ML-r²SCAN gives Fe7Ge3Ir4Pd12 [P4/mmm] an estimated bandgap of 0.0 eV.
ML-r²SCAN gives the ZnO(000-1)–YPt2 interface an energy per unit interface area of -1.9 J/m2.
ML-r2SCAN+rVV10 with HSE06 band edges predicts that the monoclinic As2Te3(001)/tetragonal YPO4(100) heterointerface has a ΔEv (As2Te3 relative to YPO4) of 3.7 eV.
ML-r²SCAN gives the (201) surface of PtAl [P213] a surface energy of 1.8 J/m2.
ML-r2SCAN with HSE06 band edges gives the 3C-SiC(001)–ErSi interface (remark: this method failed a lab check; 4f levels left out) a ΦBn of 0.5 eV.
ML-HSE gives glassy MgSiSrON (22.4 at.% Mg, 14 at.% Si, 10.3 at.% Sr, 38.4 at.% O and 14.9 at.% N) (remark: a learned potential made the glass) an estimated gap with tail states of 3.6 eV.
ML-r2SCAN+rVV10 gives GeTaO4 [Cc] an elastic shear modulus of 75 GPa.
ML-HSE predicts that amorphous Si46Ta45Y9 oxynitride with 35% N (remark: a learned potential made the glass) has an estimated gap with tail states of 3.4 eV.
ML-GGA-PBEsol predicts that Nb5Al14AgAu2 [P4332] has a compression modulus of 143 GPa.
ML-r²SCAN gives an ordered AlSb0.5As0.5(112) slab [P-4m2] an ionization potential (IP) of 5.2 eV.
ML-HSE predicts that a Cu4TiTe4(110) slab [P-43m] (from the bulk band edges) has an ionization potential (IP) of 5.0 eV.
ML-r2SCAN+rVV10 gives glassy SiBaBON (18.4 at.% Si, 15.7 at.% Ba, 10.7 at.% B, 28.7 at.% O and 26.5 at.% N) (remark: a learned potential made the glass) a Young's modulus of elasticity of 60 GPa.
ML-HSE predicts that the (110) surface of MnSc2S4 [Fd-3m] (from the bulk band edges) has an ionization potential (IP) of 6.7 eV.
ML-r2SCAN+rVV10 predicts that Cs3Pb2I4Cl3 [Imm2] has an electron effective mass m* of 0.3 m_e.
ML-r2SCAN+rVV10 with HSE06 band edges predicts that the monoclinic LaVO4(001)/SiC(110) (F-43m) heterointerface has a ΔEv (LaVO4 relative to SiC) of -2.8 eV.
ML-r2SCAN+rVV10 gives glassy SiBaBON (23.4 at.% Si, 20.6 at.% Ba, 2.8 at.% B, 15.9 at.% O and 37.2 at.% N) (remark: a learned potential made the glass) a Young's modulus of elasticity of 68 GPa.
ML-r²SCAN predicts that Hf3MoC4 [P-6m2] has a compression modulus of 272 GPa.
ML-r2SCAN+rVV10 predicts that CaSn4BiAu4 [P63/mmc] has a compression modulus of 76 GPa.
ML-r2SCAN+rVV10 predicts that Ag(001) on a LiF(110) substrate (remark: this method failed a lab check) has a separation work of 0.5 J/m2.
ML-r²SCAN gives the (01-12) surface of Ba3WO6 [R-3] an ionization potential (IP) of 3.9 eV.
ML-r2SCAN+rVV10 with HSE06 band edges predicts that the V_S defect in ordered MgSe0.2S0.8 [P3m1] (optimal growth conditions for forming the defect) (remark: further charges may be stable) has a formation energy with the Fermi level at midgap of 1.0 eV.
ML-r2SCAN+rVV10 predicts that amorphous Mo56Al24Y20 oxide (remark: a learned potential made the glass) has a Young's modulus of elasticity of 64 GPa.
ML-HSE gives Ac2Te3 [C2/m] a high-frequency dielectric constant of 7.0.
ML-r2SCAN+U gives the (201) surface of Ni2P4O11 [C2] a surface energy of 0.8 J/m2.
ML-DD-RSH-CAM predicts that the Zr_Sc defect in scandium orthotantalate (ScTaO4) [Pnc2] (remark: further charges may be stable) has a charge-state transition level (0/+) referenced to the VBM of 5.7 eV.
ML-r2SCAN+rVV10 predicts that Fe3SiH18C30F16 [P-1] (remark: without LO-TO splitting) has a highest phonon wavenumber at q = 0 (without LO–TO splitting) of 3039 cm⁻¹.
ML-HSE gives C22H22NiN8O6S2 [P-1] an estimated bandgap of 3.3 eV.
ML-r2SCANh predicts that La3ONSe2 [C2/m] (remark: without LO-TO splitting) has a highest phonon wavenumber at q = 0 (without LO–TO splitting) of 535 cm⁻¹.
ML-RPBE predicts that the (110) surface of Gd2Te4O11 [C2/c] has a RPBE ΔE_ads(*H) of 0.4 eV.
ML-r²SCAN predicts that Ca2Ho3Se6 [C2/m] has a resistivity ρ at 300 K of 33 μΩ·cm.
ML-r²SCAN predicts that Cu2CdSnTe3S [Cm] has a r2SCAN-calculated ε_inf of 13.
ML-r²SCAN gives glassy aluminum hafnium silicon oxide (Al0.74Hf0.2Si0.06O1.63) (remark: a learned potential made the glass) an estimated gap with tail states of 4.3 eV.